ML-r2SCAN predicts that hexagonal Sc₆MgSb₂ [P-62m, #189] has a lowest plasma frequency of 1.48 eV. ML-r2SCAN gives tetragonal LaScPt₆ [P4/mmm, #123] a lowest plasma frequency of 4.08 eV. ML-r2SCAN predicts that orthorhombic La₃Au₃Co₈ [Pbcn, #60] has a lowest plasma frequency of 1.81 eV. ML-r2SCAN gives trigonal Zr₃Be₃Ru₁₁O₅ [P3m1, #156] a lowest plasma frequency of 1.18 eV. ML-r2SCAN gives tetragonal Ta₁₆Ni₃Si₄ [P422, #89] a lowest plasma frequency of 1.65 eV. ML-r2SCAN gives Y5AuZn2 [I4/mcm] a lowest plasma frequency of 1.76 eV. ML-r2SCAN predicts that Mg4In5 [P63/mcm] has a lowest plasma frequency of 5.74 eV. ML-r2SCAN gives Ti5MnCo4 [P4/mmm] a lowest plasma frequency of 3.17 eV. ML-r2SCAN predicts that tetragonal ZrAl₂Si [I-4m2, #119] has a lowest plasma frequency of 2.63 eV. ML-r2SCAN predicts that La2Sc3Si4 [P21/c] has a lowest plasma frequency of 1.46 eV. ML-r2SCAN predicts that monoclinic K₂BaPb₄ [C2/c, #15] has a lowest plasma frequency of 0.41 eV. ML-r2SCAN gives orthorhombic BaCuIn₂ [Cmcm, #63] a lowest plasma frequency of 3.44 eV. ML-r2SCAN+rVV10 predicts that triclinic SnRu₂Se₄ [P1, #1] has a lowest plasma frequency of 0.45 eV. ML-r2SCAN gives hexagonal La₅ZrSn₃ [P6₃/mcm, #193] a lowest plasma frequency of 1.63 eV. ML-r2SCAN predicts that tetragonal SrMgAl₃Ga₅Cu₃ [I-4m2, #119] has a lowest plasma frequency of 3.78 eV. ML-r2SCAN gives LaCr2Ge [P63/mmc] a lowest plasma frequency of 1.52 eV.